Estimated by a model fitted to DFT

ML-predicted HSE06 gives the Ti(Si)–C(Si) complex in 4H-silicon carbide a pairing energy (E_F at the CBM, positive = bound) of 0.26 eV.

estimated HSE06 gives the Na(i)–Sr(Hf) complex in ferroelectric orthorhombic hafnia a pairing energy (Sr(Hf)^2- + Na(i)^- ⇌ (Sr(Hf)-Na(i))^3-, positive = bound) of 0.28 eV.

ML-HSE06 predicts that the Sc(Si)–B(Si) complex in diamond cubic silicon [Fd-3m, #227] has a pairing energy (E_F at the VBM, positive = bound) of 0.9 eV.

ML-predicted HSE06 predicts that the Cl(i)–C(i) complex in baddeleyite (zirconium dioxide) has a pairing energy (E_F at midgap, positive = bound) of 0.47 eV.

ML-estimated HSE06 predicts that the Sn(Ga)–Hf(Ga) complex in wurtzite gallium(III) nitride [P6_3mc, #186] has a pairing energy (E_F at the CBM, positive = bound) of -0.31 eV.

ML-HSE06 gives the Na(i)–F(O) complex in beta-gallium(III) oxide a pairing energy (E_F at midgap, positive = bound) of -0.38 eV.

ML-HSE06 predicts that the N(O)–Be(Al) complex in theta-aluminum oxide has a pairing energy (Be(Al)^+ + N(O)^3+ ⇌ (Be(Al)-N(O))^4+, positive = bound) of 2.54 eV.